Estimates for ideal, clean interfaces

compound & method & remark & work of interfacial separation [J/m²] \\
\hline
Fm-3m ZrO2(111) on P-3m1 CaCd2Sb2(0001) & surrogate r²SCAN+rVV10 & - & 0.5 \\
film of Pmmn Ag$_{3}$Sn(001) on Pnma PtSi(100) & surrogate r²SCAN+rVV10 & - & 2 \\
film of Fm$\bar{3}$m Pd(110) on P4$_{2}$/nmc ZrO$_{2}$(001) & surrogate r²SCAN+rVV10 & this method failed a lab check: work of separation & 1.3 \\
film of F$\bar{4}$3m AlP(100) on P$\bar{4}$3m Cu$_{3}$NbSe$_{4}$(100) & surrogate r²SCAN+rVV10 & - & 1 \\